Estimated by a model fitted to DFT

1. monoclinic tantalum diantimonide (20-1) covered by cubic ZrW₂(110): ML-predicted r²SCAN+rVV10 interfacial work of separation 3.26 J/m²
2. cubic LuIr₂(110) covered by cubic V₃Ge(110): ML-predicted r²SCAN+rVV10 interfacial work of separation 5.74 J/m²
3. I41/amd Mo2N(100) on P-6m2 NbN(10-10): ML-predicted r²SCAN+rVV10 interfacial work of separation 4.09 J/m²
4. orthorhombic lanthanum yttrium oxide (100) covered by cubic Mo₃Ge(110): ML-predicted r²SCAN+rVV10 (remark: this method failed a lab check: work of separation) interfacial work of separation 2.27 J/m²
5. orthorhombic yttrium orthoaluminate (100) covered by monoclinic Hf₂Te(100): ML-predicted r²SCAN+rVV10 (remark: this method failed a lab check: work of separation) interfacial work of separation 1.5 J/m²
6. hexagonal tungsten carbide (11-20) covered by cubic chromium(110): ML-predicted r²SCAN+rVV10 interfacial work of separation 4.75 J/m²
7. cubic indium antimonide (110) covered by orthorhombic strontium hafnate (001): ML-predicted r²SCAN+rVV10 interfacial work of separation 0.65 J/m²
8. I4/mcm Nb5Si3(101) on C2/c SnNb2O6(100): ML-predicted r²SCAN+rVV10 (remark: this method failed a lab check: work of separation) interfacial work of separation 2.33 J/m²